According to ML-HSE06+SOC, the Ga0.0625In0.9375As/Al0.5625Ga0.4375As0.125Sb0.875 heterojunction (substrate: InAs(001)) has an estimated second layer's gap of 1.3 eV.